Estimated by a model fitted to DFT

PaN (111)/TiSi2 (010) [Cmcm]; ML-estimated r2SCAN+rVV10; work of separation 3.78 J/m²